These calculated values have been blurred a little, so none is exact

When Na(i) in charge state +1 in CdTe (zinc-blende) is calculated with approximate r2SCAN, the migration barrier (in all three dimensions) is 1.16 eV.
We ran approximate HSE06 on the Cl_Se-P_Se complex in bulk 2H-WSe2 and found that its neutral complex dissociation energy is 1.83 eV.
When substitutional As on the Ge sublattice next to an extra, interstitial H atom in diamond-cubic Ge is calculated with approximate HSE06, the neutral complex dissociation energy is 1.46 eV.
We ran approximate HSE06 on Si substituting for Ga next to the Si-on-Ga substitution in cubic GaP and found that its thermodynamic charge transition level (+1/0) from the valence band is 2.14 eV.
When Ga at a site normally held by As in the first coordination shell of N occupying one As site in zinc-blende GaAs is calculated with approximate HSE06, the distance of the 0/-1 level below the conduction band is 1.26 eV.
We ran approximate HSE06 on O on C's site next to a vacancy of C in C in Fd-3m and found that its transition level above valence band (0/-1) is 3.04 eV.
We ran approximate HSE06 on Mg at a Ga site beside Be in place of one Ga atom in monoclinic Ga2O3 (remark: the host may rearrange around Be_Ga–Mg_Ga(+1)) and found that its energy released by the reaction Be_Ga(+1) + Mg_Ga(0) → Be_Ga–Mg_Ga(+1) is 0.08 eV.
We ran approximate HSE06 on one Ti atom in place of a host Zr atom next to a single Zr vacancy in m-ZrO2 (remark: the host may rearrange around Ti_Zr–v_Zr(0); Ti_Zr–v_Zr can rearrange into a lower defect; the host may rearrange around v_Zr(0); v_Zr can rearrange into a lower defect) and found that its neutral-state association energy is 0.3 eV.
We ran approximate HSE06 on substitutional B on the Al site and the O_N substitutional defect on neighbouring sites in wurtzite AlN and found that its position of the +1/0 level above the VBM is 4.8 eV.
When Co_int carrying total charge +1 in α-Al2O3 (unpaired electrons: 2) is calculated with approximate r2SCAN, the migration barrier (within the (0 0 1) plane) is 3.16 eV.
We ran approximate HSE on a silicon-on-carbon antisite defect adjacent to a vanadium atom occupying a silicon lattice site in 4H-silicon carbide in P63mc and found that its binding energy Eb (positive means attraction) for (Si_C-vanadium_Si)^{0} from Si_C^{0} + vanadium_Si^{0} is 0.62 eV.
When a complex of a single Si vacancy and S on the O sublattice at nearest-neighbour separation in alpha-quartz SiO2 in P3221 is calculated with approximate HSE06 (remark: the host may rearrange around v_Si(-2)), the reaction energy gain for S_O(0) + v_Si(-2) → S_O–v_Si(-2) is 4.76 eV.